Estimated by a model fitted to DFT

PbF2(110) with a Rh(110) overlayer was studied in ML-predicted r2SCAN+rVV10 (remark: this method failed a lab check: work of separation), where its work of separation equals 0.87 J m⁻². I4/m Ta4N5(001) on Fm-3m BaSe(100) was studied in ML-predicted r2SCAN+rVV10 (remark: this method failed a lab check: work of separation), where its work of separation equals 1.04 J m⁻².